Learned estimates of DFT results for possibly hypothetical materials.

[ML-r2SCAN+rVV10 with HSE06 band edges] Th2N2Te (101) [I4/mmm] deposited on Cu2CdGeSe4 (010) [Pmn21]: ΔE_c (Th2N2Te relative to Cu2CdGeSe4) = 1.78 eV
[ML-r2SCAN+rVV10 with HSE06 band edges] MoO3 (100) [Pnma] deposited on Bi2OS2 (001) [P4/nmm]: ΔE_c (MoO3 relative to Bi2OS2) = -0.51 eV
[ML-r2SCAN+rVV10 with HSE06 band edges] I-42d CuAlSe2(101) on I-42d CuInS2(101): ΔE_c (CuAlSe2 relative to CuInS2) = 1.06 eV
[ML-r2SCAN+rVV10 with HSE06 band edges] MoS2 (0001) [P63/mmc] deposited on LiCoO2 (10-14) [R-3m]: ΔE_c (MoS2 relative to LiCoO2) = -1.89 eV
[ML-r2SCAN+rVV10 with HSE06 band edges] NaI (100) [Fm-3m] deposited on CuInS2 (101) [I-42d]: ΔE_c (NaI relative to CuInS2) = 2.20 eV
[ML-r2SCAN+rVV10 with HSE06 band edges] InGaN2 (100) [Pmc21] [wurtzite (11-20)] deposited on Ba2BiSbO6 (01-12) [R-3]: ΔE_c (InGaN2 relative to Ba2BiSbO6) = -1.05 eV
[ML-r2SCAN+rVV10 with HSE06 band edges] CsF (100) [Fm-3m] deposited on ZrTe2 (101) [P42/nmc]: ΔE_c (CsF relative to ZrTe2) = 4.58 eV
[ML-r2SCAN+rVV10 with HSE06 band edges] Fm-3m CsF(100) on Pmc21 AlGaN2(010) [wurtzite (10-10)]: ΔE_c (CsF relative to AlGaN2) = -0.34 eV
[ML-r2SCAN+rVV10 with HSE06 band edges] Bi2MoO6 (100) [Pca21] deposited on LaGaO3 (100) [Pnma]: ΔE_c (Bi2MoO6 relative to LaGaO3) = -2.11 eV
[ML-r2SCAN+rVV10 with HSE06 band edges] SnO2 (100) [P42/mnm] deposited on InSb (100) [F-43m]: ΔE_c (SnO2 relative to InSb) = -0.52 eV
[ML-r2SCAN+rVV10 with HSE06 band edges] WS2 (0001) [P63/mmc] deposited on GeSb2Te4 (0001) [R-3m]: ΔE_c (WS2 relative to GeSb2Te4) = 0.56 eV
[ML-r2SCAN+rVV10 with HSE06 band edges] SrMg2Bi2 (0001) [P-3m1] deposited on Cu2HgSiTe4 (110) [I-42m]: ΔE_c (SrMg2Bi2 relative to Cu2HgSiTe4) = 0.62 eV